{"formula": "GaZn5Mn4", "sg": "C2/m, monoclinic", "xc": "ML-DFT-r2SCAN", "imaginary dielectric function ε_2 (interband only) at 1.25 eV": 29.8}